These calculated values have been blurred a little, so none is exact.

Approximate r²SCAN+rVV10 with HSE06 band edges valence offset (film less substrate) for F-43m AlSb(110) on Pnma MoO3(100): 2.27 eV.
Checked the approximate r²SCAN+rVV10 with HSE06 band edges valence offset (film less substrate) for P63mc GaN(10-10) on R-3m NaRhO2(0001) and got -2.0 eV.
In the approximate r²SCAN+rVV10 with HSE06 band edges description of the P6₃mc CdS(11-20)/R-3m BaSiF₆(10-10) interface, the valence offset (film less substrate) is 4.3 eV.
The approximate r²SCAN+rVV10 with HSE06 band edges prediction for the valence offset (film less substrate) of the P6₃/mmc InGaO₃(0001)/P-3m1 Ho₂O₂Se(0001) interface (remark: 4f levels left out) is -3.02 eV.
Note on the Fd-3m Ag₂MoO₄(110)/F-43m CdTe(110) interface: valence offset (film less substrate) with approximate r²SCAN+rVV10 with HSE06 band edges is -0.9 eV.
In this work, the valence offset (film less substrate) for the Pnma Sb₂Se₃(101)/R-3m KPrO₂(10-14) interface (remark: 4f levels left out) at the approximate r²SCAN+rVV10 with HSE06 band edges level is about 0.74 eV.
If you need the valence offset (film less substrate) for Fm-3m MgS(100) on P63/mmc BN(0001), approximate r²SCAN+rVV10 with HSE06 band edges gives about 1.13 eV.
